In place of calculations or measurements, all entries below give a machine-learned model's estimate of what the named method would yield. Some random noise has been added.

For TaN-ended ε-TaN-type TaN(11-21) coated with Re(0001), with 14.3 atoms of chromium per square nanometre at the boundary (remark: not checked against measurements), the relaxed interfacial work of separation expected from ML-estimated DFT-r2SCAN is 4.4 J/m^2.
What does ML-estimated DFT-r2SCAN give for the segregation energy (energy change on moving the dopant from inside the semiconductor to its most stable interface site) of a single copper interstitial at the interface between HfZn2 and Si(110) (remark: an idealized interface)? -1.8 eV.
The value we adopt for the ML-estimated DFT-r2SCAN best-site segregation energy (interface minus semiconductor interior) of one lithium atom in an interstitial position sitting between the Er film and the Si(111) surface (remark: an idealized interface) is about -0.2 eV.
With the ML-estimated DFT-r2SCAN functional, the segregation energy for the Lu3Si5 (AlB2 type with ordered vacancies)/Ge(110) interface with the Li_i defect (remark: an idealized interface) works out to -0.6 eV.
[ML-estimated DFT-HSE06] The complex binding energy for neutral pair from neutral constituents (energy released on pairing) for a sulfur substitutional on oxygen next to boron in an interstitial position (S(O)–B(i)) in monoclinic ZrO2 (No. 14) is 0.27 eV.
For the interface segregation energy of one vanadium atom in an interstitial position at the boundary between SiGe(110) and a film of Nb3Ge (remark: an idealized interface), ML-estimated DFT-r2SCAN yields about -2.4 eV.
If ML-estimated DFT-HSE06 is used for Bi on N's site next to La on B's site in BN (F-43m), the resulting binding energy (positive if they attract) (between neutral defects) is about -1.6 eV.
For a film of Ba(110) on Ta2Si(112) with a sheet density of 1.1e15 titanium atoms per cm² at the interface (remark: not checked against measurements), the relaxed work of separation (impurity left on the energetically preferred surface) at the ML-estimated DFT-r2SCAN level of theory is about 1.42 J/m^2.
ML-estimated DFT-HSE06 puts the neutral-interstitial binding energy for the complex formed when the S_i defect joins the Sn4V cluster in diamond cubic Si at 3.2 eV.
The work of separation for a layer of Rh(001) on a substrate of bixbyite-type In2O3(110) with phosphorus at 11.7 atoms per nm² sandwiched between them (remark: not checked against measurements), according to ML-estimated DFT-r2SCAN, is about 0.85 J/m^2.
For a complex of the Mn interstitial and Cu on a lattice site (Mn_i–Cu_Ge) in Ge (germanium), the binding energy of the complex (neutral pair from neutral constituents, isolated defects minus complex) expected from ML-estimated DFT-HSE06 is 1.4 eV.
